Values estimated by a neural network for known or invented materials (not simulated directly)

With ML-r²SCAN with HSE06 band edges, we obtain for F on O's site in ZnGa3ON3 (space group P1) (remark: further charges may be stable) a (+1/0) CTL above the VBM of 2.56 eV.

With ML-DD-RSH-CAM, we obtain for the Te_P defect in Mg3YAsP2 (space group #166) (remark: further charges may be stable) a (+1/0) CTL above the VBM of 1.40 eV.